Task: estimate the ML-r²SCAN + spin-orbit coupling result for LiBi2Br7 [No. 2].
Answer: r2SCAN+SOC band gap 2.34 eV

Task: estimate the ML-r²SCAN+rVV10 and r²SCAN result for SrSe2S [No. 113].
Answer: k²_max (thickness-shear mode) 3.4 %

Q: What does ML-DFT (r2SCAN) give for ScMgZn6 [No. 38]?
A: The resistivity–mean free path product (ρλ) is 13.1 ×10⁻¹⁶ Ω m².

Q: What does ML-r²SCAN+rVV10 and r²SCAN give for Ge2TeS6 [C2/m]?
A: The effective mass of the electron polaron is 0.58 m₀.